Surrogate-model predictions

## ferroelectric orthorhombic HfO2, one Na atom in an interstitial position with a single Cu interstitial as its nearest neighbour
ML-estimated HSE06 results
pair binding energy for a Fermi level at the host's own trapped hole's level: -0.3 eV

## zinc-blende GaSb, N on Sb's site next to interstitial F
estimated HSE06 results
binding energy (positive if they attract) (between neutral defects): 0.38 eV

## monoclinic ZrO2, interstitial vanadium atom paired with an O self-interstitial
ML-predicted HSE06 hybrid DFT results
binding energy of the complex ((O_{i}-vanadium_{i})^••• formed from O_{i}^× + vanadium_{i}^•••, positive = bound): 0.31 eV

## diamond-cubic Ge in Fd-3m, Bi_Ge-Cl_i complex
ML-HSE06 results
pair binding energy at total charge +2: -0.25 eV

## 4H-SiC, complex of substitutional Sc on the Si sublattice and an O atom at an interstitial site
surrogate HSE06 results
binding energy (positive if they attract) (between neutral defects): 1.33 eV

## bulk hexagonal BN, Y_B-N_i pair
ML-estimated HSE06 results
reaction energy gain for Y_B(+1) + N_i(+1) → Y_B–N_i(+2): 1.32 eV

## alpha-BeO, F on O's site next to Sb on Be's site
estimated HSE06 results
binding energy of the pair in charge state -4: 3.06 eV

## β-Si3N4, Ga replacing a Si atom paired with a vacant Si site
ML-predicted HSE06 results
defect-pair binding energy for Ga_Si(0) + v_Si(0) + h⁺ → Ga_Si–v_Si(+1): 1.05 eV

## diamond, one Bi atom in place of a host C atom directly beside a single Ga atom replacing C
ML-HSE06 results
binding energy of the complex formed via Bi_C(0) + Ga_C(-1) → Bi_C–Ga_C(-1): -0.15 eV

## beta-Ga2O3, Be_i defect and an extra Ga atom between lattice sites on neighbouring sites
ML-estimated HSE06 results
binding energy (attraction positive) for Be_i(+2) + Ga_i(+3) → Be_i–Ga_i(+5): -1.47 eV

## rutile GeO2, Lu on Ge's site next to Sc on Ge's site
estimated HSE06 results
binding energy (positive if they attract) (Fermi level at mid-gap): -0.38 eV

## In0.5Ga0.5As, with In and Ga in alternate (001) planes (the real alloy is mostly random), substitutional Zn on the Ga sublattice beside Nb substituting for In
ML-predicted HSE06 results
complex binding energy with E_F at mid-gap: 0.54 eV

## zinc-blende GaAs, 1NN complex of the Ti-on-Ga substitution with the O_As substitutional defect
estimated HSE06 results
binding energy in the neutral charge state: 0.94 eV

## wurtzite ZnO in P63mc, complex of Sb at a site normally held by Zn and substitutional N on the O site at nearest-neighbour separation
ML-predicted HSE06 results
neutral-state association energy: 2.35 eV

## diamond cubic Si in Fd-3m, nearest-neighbour pair of an extra Fe atom between lattice sites and one Te atom in place of a host Si atom
estimated HSE06 results
complex binding energy with E_F at the valence band's top: -0.6 eV

## periclase (MgO), Li substituting for Mg paired with a N atom occupying an O site
ML-estimated HSE06 results
energy lowering upon pairing, Li_Mg(0) + N_O(+4) → Li_Mg–N_O(+4): 2.52 eV

## wurtzite GaN in P63mc, aluminum replacing a gallium atom next to a Mo_Ga substitution
surrogate HSE06 results
binding energy for all-neutral constituents: 0.02 eV

## hexagonal La2O3, substitutional Ag on the La sublattice next to an extra, interstitial Be atom
ML-estimated HSE06 results
defect-pair binding energy for Ag_La(-2) + Be_i(+2) → Ag_La–Be_i(0): 1.35 eV

## zinc-blende CdTe, single Ba atom replacing Cd immediately neighbouring the Sc_Cd substitutional defect
estimated HSE06 results
energy lowering upon pairing, Ba_Cd(0) + Sc_Cd(+1) → Ba_Cd–Sc_Cd(+1): 0.07 eV

## cubic In2O3, N_O-Ni_i complex
surrogate HSE06 results
binding energy (positive if they attract) (N_O(+3) + Ni_i(+2) → N_O–Ni_i(+5)): -1.75 eV

## rutile SnO2, germanium at a tin site next to a V_O vacancy
estimated HSE06 results
binding energy, neutral complex from neutral partners: 0.4 eV

## θ-Al2O3, one Ba atom in place of a host Al atom immediately neighbouring a single Sc atom replacing Al
ML-estimated HSE06 results
equilibrium binding energy at the valence band's top: 0.27 eV

## α-quartz SiO2, Se_O substitution paired with a Li_i interstitial
surrogate HSE06 results
binding energy when E_F lies at the valence band's top: -1.56 eV

## rhombohedral LaAlO3, single C atom replacing O directly beside the F-on-O substitution
estimated HSE06 results
binding energy associated with C_O(-2) + F_O(+1) → C_O–F_O(-1): 0.55 eV

## tetragonal SrTiO3, B at a site normally held by Sr and an extra K atom between lattice sites side by side
ML-HSE06 results
defect-pair binding energy for B_Sr(+1) + K_i(+1) → B_Sr–K_i(+2): 0.5 eV

## cubic BAs in F-43m, Sb occupying one B site and Sn occupying one B site side by side
surrogate HSE06 results
binding energy (positive if they attract) (Sb_B(0) + Sn_B(+1) → Sb_B–Sn_B(+1)): -0.17 eV

## zinc-blende ZnTe, nearest-neighbour configuration of Cl at a site normally held by Te and substitutional Be on the Zn site
ML-estimated HSE06 results
binding energy (positive if they attract) (Fermi level at mid-gap): 0.15 eV

## molybdenite (MoS2) in P63/mmc, C substituting for S paired with Li at a Mo site
ML-estimated HSE06 results
binding energy (positive if they attract) (C_S(0) + Li_Mo(0) → C_S–Li_Mo(0)): 1.79 eV

## wurtzite AlN in P63mc, complex of substitutional Lu on the Al sublattice and a Co interstitial
ML-HSE06 results
binding energy (Fermi level at the conduction band's bottom): 0.65 eV

## zinc-blende ZnSe, Mg occupying one Zn site paired with the V_Se defect at nearest-neighbour distance
ML-HSE06 results
E_B (neutral): 0.27 eV

## zinc-blende InP in F-43m, extra Li atom between lattice sites in the first coordination shell of one H atom in an interstitial position
estimated HSE06 results
binding energy with pair and constituents neutral: 0.84 eV

## litharge-type SnO, Zn replacing a Sn atom beside a Sc atom occupying a Sn site
estimated HSE06 results
energy gain upon Sc_Sn(+1) + Zn_Sn(0) → Sc_Sn–Zn_Sn(+1): 0.17 eV